These calculated values have been blurred a little, so none is exact

{"formula": "ferroelectric orthorhombic HfO2", "case": "titanium in place of one hafnium atom beside substitutional aluminum on the hafnium sublattice", "xc": "approximate HSE06", "remark": "the host may rearrange around Al_Hf–Ti_Hf(+1)", "binding energy of the +1 complex [eV]": 0.58}